Estimates for ideal, clean interfaces

We ran ML-estimated r2SCAN+rVV10 on Fm-3m KBr(100) on top of I-42m NiSi3P4(100) and found that its work of interfacial separation is 0.23 J/m^2. When Pnnm CrB4(001) on top of Pnma GeSe(100) is calculated with ML-estimated r2SCAN+rVV10 (remark: this method failed a lab check: work of separation), the work of interfacial separation is 1.47 J/m^2. We ran ML-estimated r2SCAN+rVV10 on P63/mmc Ti(10-11) on top of Pnma YAlO3(100) (remark: this method failed a lab check: work of separation) and found that its work of interfacial separation is 2.62 J/m^2. When Fm-3m Au(110) on top of P63/mmc BaAgSb(10-10) is calculated with ML-estimated r2SCAN+rVV10 (remark: this method failed a lab check: work of separation), the work of interfacial separation is 1.61 J/m^2. We ran ML-estimated r2SCAN+rVV10 on P63/mmc Sc2O2S(0001) on Fm-3m Cs2ZrCl6(111) and found that its work of interfacial separation is 0.34 J/m^2. We ran ML-estimated r2SCAN+rVV10 on R3m KNO3(11-20) on top of R-3m NaRhO2(10-14) and found that its work of interfacial separation is 0.79 J/m^2. We ran ML-estimated r2SCAN+rVV10 on Pm-3n Nb3Au(110) on top of Im-3m Mo(100) and found that its work of interfacial separation is 4.77 J/m^2. When P63/mmc InGaO3(10-12) on top of F-43m GaN(110) is calculated with ML-estimated r2SCAN+rVV10, the work of interfacial separation is 2.39 J/m^2. We ran ML-estimated r2SCAN+rVV10 on Cu(001) on CoSi2(111) (fluorite structure) (remark: this method has passed no lab check, and failed one on pairs that react) and found that its work of separation (WoS) is 3.27 J/m^2. When Cmcm Hf3AlN(001) on top of P6/mmm HfB2(10-11) is calculated with ML-estimated r2SCAN+rVV10, the work of interfacial separation is 3.21 J/m^2. We ran ML-estimated r2SCAN+rVV10 on P4/mmm FePt(100) on I4/mcm Mo2B(001) and found that its work of interfacial separation is 5.13 J/m^2. We ran ML-estimated r2SCAN+rVV10 on P63/mmc Nb2GaC(0001) on top of I41/a SrWO4(101) (remark: this method failed a lab check: work of separation) and found that its work of interfacial separation is 1.11 J/m^2. We ran ML-estimated r2SCAN+rVV10 on P6/mmm VB2(10-11) on top of Cmcm InVO4(010) (remark: this method failed a lab check: work of separation) and found that its work of interfacial separation is 1.51 J/m^2. When I4/mmm Y2BiO2(001) on top of I41/amd Sn(101) is calculated with ML-estimated r2SCAN+rVV10, the work of interfacial separation is 2.1 J/m^2. We ran ML-estimated r2SCAN+rVV10 on Imm2 Cu2SnTe3(010) on top of P42/mnm TiO2(101) (remark: this method failed a lab check: work of separation) and found that its work of interfacial separation is 0.29 J/m^2. When Pm-3m HfRu(100) on top of Pm-3m LaZn(110) is calculated with ML-estimated r2SCAN+rVV10, the work of interfacial separation is 3.88 J/m^2. When Fm-3m ZrB12(100) on P63/mmc Ho(10-10) is calculated with ML-estimated r2SCAN+rVV10, the work of interfacial separation is 3.99 J/m^2. We ran ML-estimated r2SCAN+rVV10 on Pnnm CrB4(101) on top of Pm-3m ScPt3(100) and found that its work of interfacial separation is 4.37 J/m^2. We ran ML-estimated r2SCAN+rVV10 on Cmcm HfSi2(010) on top of Im-3m Cr(111) and found that its work of interfacial separation is 4.17 J/m^2. We ran ML-estimated r2SCAN+rVV10 on CuPd(110) on rock salt-structured MgO(001) (remark: this method failed a lab check: a work of adhesion's change between two substrates) and found that its work of separation (WoS) is 0.98 J/m^2. When Im-3m Na(110) on top of Fd-3m YNi2(111) is calculated with ML-estimated r2SCAN+rVV10, the work of interfacial separation is 1.22 J/m^2. When I4/mmm VNi3(101) on top of Pnma LaScO3(111) is calculated with ML-estimated r2SCAN+rVV10 (remark: this method failed a lab check: work of separation), the work of interfacial separation is 2.39 J/m^2. We ran ML-estimated r2SCAN+rVV10 on P63/mcm Hf5Si3(0001) on top of P63/mmc V2AlC(0001) and found that its work of interfacial separation is 4.77 J/m^2. When P6/mmm LaGa2(10-11) on top of P63/mmc BaAgP(10-12) is calculated with ML-estimated r2SCAN+rVV10 (remark: this method failed a lab check: work of separation), the work of interfacial separation is 1.77 J/m^2.